Estimates, from a fitted model

Each compound, then its ML-estimated bulk modulus B [GPa]
RbCaBr3 (rubidium calcium bromide): 18
Rb0.25Na0.75EuFe4As4: 53
RhW: 300
DyRu2SiCo: 170
Nd3Al5SiPtO16: 160
Fe2.925Ca0.081Mg0.069Al1.9Si1.2Ge1.8O12: 170
OTe2Ti4: 79
RhSiSe3: 45
WCoCr: 280
Sc2C3: 160
trigonal SbH3 (stibine) (P-3c1): 6.9
Zn3NiO4: 170
TlSi2Au2: 90
Ir2In3: 150
Cu2Mo3O: 250
CuBi2Te4: 34
EuRuGe3: 80
GdPt1.3Zn0.7: 120
NaNdSnS4: 35
cubic Co0.63Fe0.37O (Fm-3m): 160
C22H12Se2: 12
Ag5O8: 90
CrH2Sr3OF9: 57
GeNTi2: 190